These calculated values have been blurred a little, so none is exact

zinc-blende GaSb, Si_Sb-V_Sb complex; approximate HSE06 (remark: Si_Sb–v_Sb can rearrange into a lower defect; v_Sb can rearrange into a lower defect); binding energy for E_F pinned at the valence band's top 0.66 eV